ML estimates for real and hypothetical materials (not calculations):

[ML-r²SCAN] monoclinic Ti3Ni7P4 (C2/m): elastic constant (C44) = 109.9 GPa
[ML-r²SCAN] monoclinic LaMgV2Pd2 (Pm): absorption of a small sphere in water (400 to 700 nm) = 15.6 μm²/μm³